At the ML-r2SCAN+rVV10 with HSE06 band edges level, GeSe monolayer in contact with Pd(100) (remark: this method failed a lab check) shows a Schottky barrier to the conduction band of 0.84 eV.
At the ML-r2SCAN+rVV10 with HSE06 band edges level, PtS2 monolayer in contact with Pt3Sn(111) (remark: this method failed a lab check) shows a Schottky barrier to the conduction band of 1.05 eV.
At the ML-r2SCAN+rVV10 with HSE06 band edges level, MoS2 monolayer in contact with NiTe2 (remark: this method failed a lab check) shows a Schottky barrier to the conduction band of 0.54 eV.
According to ML-r2SCAN+rVV10 with HSE06 band edges, MoTe2 monolayer in contact with Re(10-10) (remark: this method failed a lab check) has a Schottky barrier to the conduction band of 0.69 eV.
At the ML-r2SCAN+rVV10 with HSE06 band edges level, monolayer WSSe (Se side down) on CoSi2(111) (remark: this method failed a lab check) shows a Schottky barrier to the conduction band of 1.68 eV.
At the ML-r2SCAN+rVV10 with HSE06 band edges level, WSe2 monolayer in contact with TaC(100) (remark: this method failed a lab check) shows a Schottky barrier to the conduction band of 0.33 eV.
According to ML-r2SCAN+rVV10 with HSE06 band edges, phosphorene monolayer in contact with TiS2 (remark: this method failed a lab check) has a Schottky barrier to the conduction band of 1.31 eV.
According to ML-r2SCAN+rVV10 with HSE06 band edges, SnS monolayer in contact with IrTe2 (remark: this method failed a lab check) has a Schottky barrier to the conduction band of 1.52 eV.
At the ML-r2SCAN+rVV10 with HSE06 band edges level, MoS2 monolayer in contact with NiAl(110) (remark: this method failed a lab check) shows a Schottky barrier to the conduction band of 0.61 eV.
According to ML-r2SCAN+rVV10 with HSE06 band edges, HfS2 monolayer in contact with Cd(10-10) (remark: this method failed a lab check) has a Schottky barrier to the conduction band of 0.25 eV.
According to ML-r2SCAN+rVV10 with HSE06 band edges, monolayer BiOBr on Au(110) (remark: this method failed a lab check) has a Schottky barrier to the conduction band of -0.28 eV.
According to ML-r2SCAN+rVV10 with HSE06 band edges, MoSi2N4 monolayer in contact with VS2 (remark: this method failed a lab check) has a Schottky barrier to the conduction band of 1.86 eV.
According to ML-r2SCAN+rVV10 with HSE06 band edges, MoSe2 monolayer in contact with Bi(01-12) (remark: this method failed a lab check) has a Schottky barrier to the conduction band of 0.55 eV.
According to ML-r2SCAN+rVV10 with HSE06 band edges, monolayer ZrNCl on ZrSiTe (remark: this method failed a lab check) has a Schottky barrier to the conduction band of 0.34 eV.
According to ML-r2SCAN+rVV10 with HSE06 band edges, monolayer ZrS2 on ZrTe2 (remark: this method failed a lab check) has a Schottky barrier to the conduction band of 0.27 eV.
According to ML-r2SCAN+rVV10 with HSE06 band edges, antimonene monolayer in contact with Re(0001) (remark: this method failed a lab check) has a Schottky barrier to the conduction band of 0.76 eV.
According to ML-r2SCAN+rVV10 with HSE06 band edges, monolayer MoTe2 on 1T-TaSe2 (remark: this method failed a lab check) has a Schottky barrier to the conduction band of 1.08 eV.
At the ML-r2SCAN+rVV10 with HSE06 band edges level, PdS2 monolayer in contact with Ti3C2Cl2 (remark: this method failed a lab check) shows a Schottky barrier to the conduction band of 0.64 eV.
At the ML-r2SCAN+rVV10 with HSE06 band edges level, ZrS3 monolayer in contact with Ag(100) (remark: this method failed a lab check) shows a Schottky barrier to the conduction band of 0.09 eV.
At the ML-r2SCAN+rVV10 with HSE06 band edges level, PtS2 monolayer in contact with ZrSiTe (remark: this method failed a lab check) shows a Schottky barrier to the conduction band of 0.83 eV.
At the ML-r2SCAN+rVV10 with HSE06 band edges level, WSSe monolayer (Se side down) in contact with Zn(0001) (remark: this method failed a lab check) shows a Schottky barrier to the conduction band of 0.84 eV.
According to ML-r2SCAN+rVV10 with HSE06 band edges, MoSSe monolayer (S side down) in contact with IrTe2 (remark: this method failed a lab check) has a Schottky barrier to the conduction band of 0.57 eV.
According to ML-r2SCAN+rVV10 with HSE06 band edges, ZrS2 monolayer in contact with NiAl(110) (remark: this method failed a lab check) has a Schottky barrier to the conduction band of 0.39 eV.
At the ML-r2SCAN+rVV10 with HSE06 band edges level, monolayer ZrSe2 on Ni(111) (remark: this method failed a lab check) shows a Schottky barrier to the conduction band of 0.30 eV.
According to ML-r2SCAN+rVV10 with HSE06 band edges, arsenene monolayer in contact with Ni(111) (remark: this method failed a lab check) has a Schottky barrier to the conduction band of 0.86 eV.
At the ML-r2SCAN+rVV10 with HSE06 band edges level, arsenene monolayer in contact with Ru(11-20) (remark: this method failed a lab check) shows a Schottky barrier to the conduction band of 1.05 eV.
At the ML-r2SCAN+rVV10 with HSE06 band edges level, monolayer ZrS3 on Ir(111) (remark: this method failed a lab check) shows a Schottky barrier to the conduction band of 0.26 eV.
According to ML-r2SCAN+rVV10 with HSE06 band edges, PdS2 monolayer in contact with Cu(111) (remark: this method failed a lab check) has a Schottky barrier to the conduction band of 0.58 eV.
According to ML-r2SCAN+rVV10 with HSE06 band edges, SnSe monolayer in contact with Ni(100) (remark: this method failed a lab check) has a Schottky barrier to the conduction band of 0.52 eV.
According to ML-r2SCAN+rVV10 with HSE06 band edges, arsenene monolayer in contact with IrO2(110) (remark: this method failed a lab check) has a Schottky barrier to the conduction band of 0.66 eV.
According to ML-r2SCAN+rVV10 with HSE06 band edges, BiOCl monolayer in contact with Fe(110) (remark: this method failed a lab check) has a Schottky barrier to the conduction band of -0.40 eV.
According to ML-r2SCAN+rVV10 with HSE06 band edges, antimonene monolayer in contact with Cu(100) (remark: this method failed a lab check) has a Schottky barrier to the conduction band of 0.74 eV.